Machine-learning estimates, not calculations

Task: estimate the estimated r2SCAN+rVV10 result for P21/m HfSe3(001) on R-3c LaAlO3(11-20).
Answer: work of interfacial separation 0.42 J/m^2

Task: estimate the estimated r2SCAN+rVV10 result for LaScO3(001) with a Sc(0001) overlayer (remark: this method failed a lab check: a work of adhesion's change between two substrates).
Answer: work of separation (WoS) 2.15 J/m^2

Task: estimate the estimated r2SCAN+rVV10 result for cubic ZrN(100) on an orthorhombic GeS(100) substrate (remark: this method failed a lab check: work of separation).
Answer: work of interfacial separation 0.98 J/m^2

Q: What does estimated r2SCAN+rVV10 give for Fm-3m LiI(111) on Fm-3m Rb2PtCl6(111)?
A: The work of interfacial separation is 0.43 J/m^2.

Task: estimate the estimated r2SCAN+rVV10 result for Pnma SrRuO3(010) on F-43m BeTe(100) (remark: this method failed a lab check: work of separation).
Answer: work of interfacial separation 2.52 J/m^2

Task: estimate the estimated r2SCAN+rVV10 result for tetragonal MoO2(100) on an orthorhombic TlF(100) substrate (remark: this method failed a lab check: work of separation).
Answer: work of interfacial separation 0.43 J/m^2

Q: What does estimated r2SCAN+rVV10 give for hexagonal Ru(0001) on a trigonal Ge2As2Te5(0001) substrate (remark: this method failed a lab check: work of separation)?
A: The work of interfacial separation is 1.98 J/m^2.

Q: What does estimated r2SCAN+rVV10 give for Fd-3m HfMo2(110) on Pm-3n Nb3Au(100)?
A: The work of interfacial separation is 4.7 J/m^2.

Task: estimate the estimated r2SCAN+rVV10 result for hexagonal close-packed Lu(0001) on a hexagonal ScAl3C3(0001) substrate (remark: this method failed a lab check: work of separation).
Answer: work of interfacial separation 2.79 J/m^2

Q: What does estimated r2SCAN+rVV10 give for CaFe2O4-type SrY2O4(001) on a cubic SrF2(111) substrate?
A: The work of interfacial separation is 0.89 J/m^2.

Task: estimate the estimated r2SCAN+rVV10 result for cubic Si(110) on a hexagonal WS2(0001) substrate.
Answer: work of interfacial separation 0.34 J/m^2

Task: estimate the estimated r2SCAN+rVV10 result for tetragonal PdHg(101) on a CrSi2-type TaGe2(10-11) substrate.
Answer: work of interfacial separation 2.14 J/m^2

Q: What does estimated r2SCAN+rVV10 give for I4/mmm WSi2(001) on I4/mmm In(110)?
A: The work of interfacial separation is 1.64 J/m^2.

Task: estimate the estimated r2SCAN+rVV10 result for Pm-3m VIr3(111) on P63/mmc Tb(0001).
Answer: work of interfacial separation 4.13 J/m^2

Task: estimate the estimated r2SCAN+rVV10 result for bcc Cs(110) on a tetragonal CuMnAs(001) substrate.
Answer: work of interfacial separation 0.94 J/m^2

Task: estimate the estimated r2SCAN+rVV10 result for hexagonal FeSn(0001) on a cubic RbHgF3(110) substrate (remark: this method failed a lab check: work of separation).
Answer: work of interfacial separation 1.88 J/m^2

Q: What does estimated r2SCAN+rVV10 give for orthorhombic Ag3AsS4(010) on a rhombohedral RbLaO2(0001) substrate?
A: The work of interfacial separation is 0.37 J/m^2.

Q: What does estimated r2SCAN+rVV10 give for cubic Rb2O(111) on a cubic AlAs(111)A substrate?
A: The work of interfacial separation is 0.45 J/m^2.

Q: What does estimated r2SCAN+rVV10 give for trigonal Mg3Nb6O11(01-12) on a cubic SnF3(100) substrate?
A: The work of interfacial separation is 2.15 J/m^2.

Q: What does estimated r2SCAN+rVV10 give for Fd-3m C(110) on R-3 BaSnF6(01-12)?
A: The work of interfacial separation is 0.5 J/m^2.

Q: What does estimated r2SCAN+rVV10 give for rhombohedral PdCoO2(0001) on a hexagonal Y5Ge3(0001) substrate?
A: The work of interfacial separation is 5.05 J/m^2.

Task: estimate the estimated r2SCAN+rVV10 result for rhombohedral SrSn2As2(0001) on a tetragonal AgInSe2(101) substrate (remark: this method failed a lab check: work of separation).
Answer: work of interfacial separation 0.39 J/m^2

Task: estimate the estimated r2SCAN+rVV10 result for cubic CoSi2(111) on a trigonal SiTe2(0001) substrate.
Answer: work of interfacial separation 1.19 J/m^2

Q: What does estimated r2SCAN+rVV10 give for P42/n Zr3Si(100) on Pm-3m TbMg(100)?
A: The work of interfacial separation is 2.68 J/m^2.

Task: estimate the estimated r2SCAN+rVV10 result for Pm-3m VTc(111) on P63/mmc Ru(0001).
Answer: work of interfacial separation 5.16 J/m^2

Task: estimate the estimated r2SCAN+rVV10 result for hexagonal Zr(10-11) on a cubic TiC(100) substrate.
Answer: work of interfacial separation 3.74 J/m^2

Task: estimate the estimated r2SCAN+rVV10 result for monoclinic NbAs2(001) on a tetragonal MoB(001) substrate.
Answer: work of interfacial separation 3.4 J/m^2

Task: estimate the estimated r2SCAN+rVV10 result for tetragonal Hf2Si(001) on a distorted antiperovskite Ca3AsN(100) substrate (remark: this method failed a lab check: work of separation).
Answer: work of interfacial separation 1.16 J/m^2

Q: What does estimated r2SCAN+rVV10 give for CrSi2-type NbGe2(10-10) on a tetragonal Zr2Ni(211) substrate?
A: The work of interfacial separation is 3.76 J/m^2.

Q: What does estimated r2SCAN+rVV10 give for CrSi2-type TaGe2(10-11) on a monoclinic Pt3Si(110) substrate?
A: The work of interfacial separation is 3.15 J/m^2.

Q: What does estimated r2SCAN+rVV10 give for I-42m Zr3GeO8(001) on Ibam Ba2ZnSb2(010)?
A: The work of interfacial separation is 0.79 J/m^2.

Task: estimate the estimated r2SCAN+rVV10 result for hexagonal Cr2AlC(10-10) on a cubic AgBr(110) substrate (remark: this method failed a lab check: work of separation).
Answer: work of interfacial separation 0.94 J/m^2